I41/amd TiO2(112) on C2221 Y3TaO7(110) by ML-r2SCAN+rVV10 with HSE06 band edges => valence band offset ΔE_v (positive if lower in Y3TaO7) -0.35 eV
Pnma SrCaSi (100) with a P-3m1 La2O2S (0001) overlayer, lattice match 2 by ML-r2SCAN+rVV10 with HSE06 band edges => valence band offset ΔE_v (positive if lower in SrCaSi) -3.10 eV
R-3m AgScO2(01-12) on P42/mnm TiO2(101) by ML-r2SCAN+rVV10 with HSE06 band edges => valence band offset ΔE_v (positive if lower in TiO2) 0.51 eV
I4/mmm Ca2ZnN2 (110) with a Pbam Ca2SnO4 (010) overlayer by ML-r2SCAN+rVV10 with HSE06 band edges => valence band offset ΔE_v (positive if lower in Ca2ZnN2) -2.36 eV
P6_3/mmc CuAlO2 (10-10) with a Pnma YF3 (101) overlayer by ML-r2SCAN+rVV10 with HSE06 band edges => valence band offset ΔE_v (positive if lower in CuAlO2) -5.31 eV
Fm-3m NaCl (110) with a Fm-3m NaBr (100) overlayer, lattice match 2 by ML-r2SCAN+rVV10 with HSE06 band edges => valence band offset ΔE_v (positive if lower in NaCl) 0.89 eV
Pm-3m LaAlO3(100) on F-43m BAs(110) by ML-r2SCAN+rVV10 with HSE06 band edges => valence band offset ΔE_v (positive if lower in BAs) -2.77 eV
Pnma Sb2Se3 (100) with a Cm InGa3N4 (010) [wurtzite (11-20)] overlayer, lattice match 2 by ML-r2SCAN+rVV10 with HSE06 band edges => valence band offset ΔE_v (positive if lower in Sb2Se3) -0.63 eV
R-3m AgInO2 (01-12) with a Fm-3m YN (100) overlayer by ML-r2SCAN+rVV10 with HSE06 band edges => valence band offset ΔE_v (positive if lower in AgInO2) 1.17 eV
Fm-3m SrSe (100) with a P4/nmm NdOCl (001) overlayer by ML-r2SCAN+rVV10 with HSE06 band edges (remark: 4f levels left out) => valence band offset ΔE_v (positive if lower in SrSe) -2.70 eV
P4/nmm WO3(001) on Pm-3m Sr3BiN(110) by ML-r2SCAN+rVV10 with HSE06 band edges => valence band offset ΔE_v (positive if lower in Sr3BiN) -2.45 eV
F-43m GaAs (111)A with a P4/nmm PbClF (001) overlayer, lattice match 2 by ML-r2SCAN+rVV10 with HSE06 band edges => valence band offset ΔE_v (positive if lower in GaAs) -3.24 eV